These calculated values have been blurred a little, so none is exact

According to approximate hybrid DFT (HSE06), the C_O–Li_i center in alpha-quartz silicon dioxide (remark: C_O–Li_i(+1) is lower with its parts further apart) has a donor level (1+/0) below Ec of 4.93 eV.